Predictions of a model fitted to DFT for real and hypothetical materials.

Calculations on the Cu_Be–Be_Cu double antisite in Cu₂BeSnSe₄ in Pmn2₁ (charge: 0) with ML-r²SCAN yield an energy to exchange two nearby atoms of 0.13 eV.

With ML-r²SCAN+rVV10, we obtain for InThBr₄ in C2/c a hole mass of 1.88 m_e.

Calculations on crystalline IrMo on amorphous HfSiO4 with 4.5 O/nm² between them with ML-r²SCAN (remark: a learned potential made the glass) yield a unrelaxed work of separation of 1.59 J/m².

With ML-r²SCAN with HSE06 band edges, we obtain for a Ta₃B₄/Si (100) Schottky junction (remark: this method failed a lab check) an electron barrier of 0.49 eV.

Calculations on amorphous La₂O₃-Al₂O₃-ZrO₂ (42.1 mol% Al₂O₃ and 13.1 mol% ZrO₂, balance La₂O₃) with ML-r²SCAN+rVV10 (remark: a learned potential made the glass) yield a density of 5.04 g/cm³.

Calculations on SrGe₂Au₂Se₈ in P6₃/mcm (at T = 300 K) with ML-r²SCAN yield an isotopically pure lattice thermal conductivity of 0.74 W/(m K).

With ML-r²SCAN, we obtain for the dilute limit of Sn doping in face-centered cubic Au a heat of solution from its element of 0.10 eV.

Calculations on amorphous Zr₀.₆₁K₀.₃₉O₁.₃₁N₀.₀₇ with ML-r²SCAN (remark: a learned potential made the glass) yield a static dielectric constant of 16.2.

With ML-r²SCAN+rVV10, we obtain for BaLiAgTeSe in P-3m1 (remark: without LO-TO splitting) a highest zone-center phonon frequency of 298 cm-1.

With an ML model of a dielectric-dependent hybrid with spin–orbit coupling, we obtain for the LaYO₃/BaₓSr₁₋ₓZrO₃ (x = 0.5) heterojunction (substrate: La₀.₅Bi₀.₅ScO₃(001)) (remark: this method failed a lab check) a hole barrier from the first layer into the second of 0.43 eV.

With ML-r²SCAN+rVV10, we obtain for amorphous Ge₃₅Te₃₁Sb₂₂Se₁₂ (remark: a learned potential made the glass) a formation energy of 0.04 eV/atom.

Calculations on an O self-interstitial (Oᵢ) in C₆H₁₁NO in C2/c with ML-HSE06 (remark: further charges may be stable) yield a transition level above valence band (0/-1) of 3.83 eV.